Estimates, from a fitted model

Each compound, then its ML-estimated band gap [electron-volts]
Sr6In2SnS3.3Se7.7 2.38
BiSCl0.7I0.3 1.72
BaBi<sub>0.98</sub>Sb<sub>0.02</sub>Se<sub>3</sub> 0.84
Ge<sub>0.07</sub>Sn<sub>0.93</sub>Te 0.24
Sn<sub>0.943</sub>Ag<sub>0.057</sub>S<sub>2</sub> 1.91
SnZnRb<sub>2</sub>Se<sub>4</sub> [I-42m] 2.26
Li11Cu2Sb5 [P-1] 0.89
BeSe<sub>0.98</sub>S<sub>0.02</sub> 3.93
Cu<sub>2</sub>KS<sub>2</sub>O<sub>10</sub>H<sub>3</sub> 3.12
Ag<sub>8</sub>Sn<sub>3</sub>Li<sub>4</sub>Sr<sub>2</sub>Se<sub>14</sub> 1.42
K1.9Na0.1Ga3CsSe6 2.62
MoMnSeSO 1.03
AgGa0.7Al0.3S2 2.86
In<sub>0.16</sub>Y<sub>1.84</sub>NiMnO<sub>6</sub> 1.70
Cu0.675Ga0.558In0.062Ge0.365S2 2.26
PdTa<sub>2</sub>O<sub>6</sub> 2.14
BiN 0.41
ZnOP0.048As0.032 3.19
Mo0.2S2W0.8 [P63/mmc] 2.05
NaCd2Cu2PS6 2.40
AgDyO<sub>2</sub> 3.51
MnBiS<sub>1.26</sub>Se<sub>0.74</sub>Cl 1.44
Ba<sub>0.96</sub>Sr<sub>0.04</sub>PtF<sub>6</sub> 3.55
Cs2Sn3MnCdSe9 1.82
CsH<sub>2</sub>Ge<sub>3</sub>S 2.18
NbPb2Se2Cl0.95Br0.05O8 3.32
Mo<sub>3</sub>La<sub>10</sub>O<sub>24</sub> 2.77
Sr<sub>3</sub>N<sub>0.736</sub>B<sub>0.184</sub>O<sub>0.06</sub>Sb 1.00
ZnGeBi0.12P1.88 1.77
CuIn<sub>0.86</sub>Al<sub>0.14</sub>Te<sub>2</sub> 1.10
SrCa<sub>2</sub>As<sub>2</sub> 1.88
HgK<sub>4</sub>C<sub>6</sub>Cl<sub>0.8</sub>I<sub>0.2</sub>NO<sub>2</sub> 3.54